Output of a DFT surrogate for real and hypothetical materials

Nb2O9Sr4 [Immm] / ML-r2SCAN meta-GGA / incompressibility 113 GPa
Ga6NTa10 [P-31m] / ML-r2SCAN meta-GGA / incompressibility 209 GPa
Eu2ScSbO6 [P422] / ML-r2SCAN meta-GGA / incompressibility 150 GPa
C15Dy12Mn5 [P-62m] / ML-r2SCAN meta-GGA / incompressibility 121 GPa